According to ML-r2SCAN meta-GGA, Ca at infinite dilution in Sn (elemental tin) in Fd-3m has a heat of solution from its element of -0.15 eV.